Machine-learning estimates, not calculations

{"formula": "zinc-blende ZnS", "case": "Mo_Zn-Y_Zn pair", "xc": "ML-estimated HSE06", "association energy for Mo_Zn(-1) + Y_Zn(+1) → Mo_Zn–Y_Zn(0) [eV]": 0.62}
{"formula": "monoclinic ZrO2", "case": "complex of Ga substituting for O and the Zn_Zr substitutional defect at nearest-neighbour separation", "xc": "surrogate HSE06", "neutral-state association energy [eV]": 5.64}
{"formula": "diamond cubic Si", "sg": "Fd-3m", "case": "Cu atom at an interstitial site beside a C_i interstitial", "xc": "ML-HSE06", "binding energy (positive if they attract) (between neutral defects) [eV]": 1.4}
{"formula": "β-Si3N4", "sg": "P63/m", "case": "Mg on Si's site next to Zr on Si's site", "xc": "ML-predicted HSE06", "binding energy at E_F = mid-gap [eV]": 0.06}
{"formula": "4H-SiC", "case": "substitutional boron on the carbon sublattice paired with a Na_i interstitial", "xc": "surrogate HSE06", "energy lowering upon pairing, B_C(0) + Na_i(+1) → B_C–Na_i(+1) [eV]": 0.46}
{"formula": "sinoite (Si2N2O)", "case": "Al on the Si sublattice adjacent to P on the O sublattice", "xc": "estimated HSE06", "binding energy for Al_Si(-1) + P_O(-1) → Al_Si–P_O(-2) [eV]": -1.15}
{"formula": "bulk hexagonal BN", "case": "copper interstitial beside a Fe_B substitution", "xc": "ML-HSE06", "binding energy for E_F pinned at mid-gap [eV]": 1.78}
{"formula": "baddeleyite-type HfO2", "case": "La atom occupying a Hf site next to interstitial Co", "xc": "estimated HSE06", "binding energy evaluated at mid-gap [eV]": 0.66}
{"formula": "cubic diamond (C)", "case": "Ge occupying one C site immediately neighbouring a vacancy left by a missing C atom", "xc": "ML-HSE06", "charge-neutral pair binding energy [eV]": 6.32}
{"formula": "ceria (CeO2)", "sg": "Fm-3m, #225", "case": "complex formed by Si replacing Ce and the vanadium interstitial", "xc": "ML-estimated HSE06 hybrid DFT", "pair binding energy (Si_Ce^× + vanadium_i^••• -> (Si_Ce-vanadium_i)^•••, positive = bound) [eV]": 1.4}
{"formula": "alpha-GaN", "case": "nearest-neighbor pair of interstitial sodium and aluminum replacing a gallium atom", "xc": "ML-estimated HSE06", "binding energy (positive if they attract) (Al_Ga(0) + Na_i(+1) → Al_Ga–Na_i(+1)) [eV]": 0}
{"formula": "crystalline InGaZnO4, with Ga and Zn ordered in rows", "case": "N-on-O substitution immediately neighbouring Y occupying one In site", "xc": "surrogate HSE06", "Fermi-level-dependent binding energy at the valence band's top [eV]": -0.28}
{"formula": "2H-WS2", "sg": "P63/mmc", "case": "interstitial Li next to interstitial Li", "xc": "ML-predicted HSE06", "energy gain upon Li_i(+1) + Li_i(+1) + 2 e⁻ → Li_i–Li_i(0) [eV]": -0.42}
{"formula": "alpha-BeO", "case": "W_Be-Be_i complex", "xc": "ML-predicted HSE06", "fixed-charge binding energy for W_Be(0) + Be_i(0) → W_Be–Be_i(0) [eV]": 3.11}
{"formula": "CuAu-I ordered InGaAs2", "sg": "P-4m2", "case": "F on As's site next to Sn on Ga's site, an ordered alloy", "xc": "estimated HSE06", "pair binding energy for a Fermi level at mid-gap [eV]": 0.3}
{"formula": "wurtzite AlN", "case": "Cl_N-V_N pair", "xc": "ML-estimated HSE06", "binding energy (positive if they attract) (Cl_N(+2) + v_N(0) → Cl_N–v_N(+2)) [eV]": 0.59}
{"formula": "C-type Y2O3", "case": "oxygen vacancy beside lanthanum substituting for yttrium", "xc": "ML-estimated HSE06", "fixed-charge binding energy for La_Y(0) + v_O(+2) → La_Y–v_O(+2) [eV]": 0.12}
{"formula": "α-Al2O3", "case": "Cl occupying one O site as a nearest neighbour of interstitial Li", "xc": "ML-HSE06", "binding energy with pair and constituents neutral [eV]": 2.13}
{"formula": "HfZrO4", "sg": "Pc", "case": "Ga at a site normally held by Hf with P substituting for Zr as its nearest neighbour, an ordered alloy", "xc": "ML-HSE06", "complex binding energy, Ga_Hf(-1) + P_Zr(-1) → Ga_Hf–P_Zr(-2) [eV]": 0.26}
{"formula": "α-quartz SiO2", "case": "empty O lattice site as a nearest neighbour of substitutional Sn on the Si site", "xc": "ML-estimated HSE06", "binding energy of the pair in charge state -2 [eV]": 2.14}
{"formula": "bulk 2H-MoS2", "case": "single Ag atom replacing Mo immediately neighbouring a single S vacancy", "xc": "ML-predicted HSE06", "fixed-charge binding energy for Ag_Mo(-1) + v_S(0) → Ag_Mo–v_S(-1) [eV]": 1.6}
{"formula": "SiGe, ordered as zinc blende (the real alloy is random)", "case": "As_Ge-Ga_Si complex", "xc": "surrogate HSE06", "binding energy (positive if they attract) (between neutral defects) [eV]": 1.72}
{"formula": "zinc-blende GaAs", "case": "vacancy on the Ga sublattice directly beside a single Cr interstitial", "xc": "ML-predicted HSE06", "energy gain upon v_Ga(-1) + Cr_i(+1) → v_Ga–Cr_i(0) [eV]": 1.93}
{"formula": "ZrSiO4", "sg": "I41/amd", "case": "Na_Zr substitutional defect as a nearest neighbour of N on the O sublattice", "xc": "ML-estimated HSE06", "binding energy (positive if they attract) (N_O(0) + Na_Zr(-1) → N_O–Na_Zr(-1)) [eV]": 2.02}